indium antimonide In5Sb in Pmmn, (011) face by ML-r2SCAN meta-GGA → surface energy γ 0.34 J m-2
zirconium calcium nitride ZrCa3N4 in P63/mmc, (10-10) face by ML-r2SCAN meta-GGA → surface energy γ 1.07 J m-2